Surrogate-model predictions

film of Ti$_{2}$AlC(0001) on Mg$_{2}$Sn(111) by estimated r²SCAN+rVV10 (remark: this method failed a lab check: work of separation) → interfacial work of separation 2.21 J/m2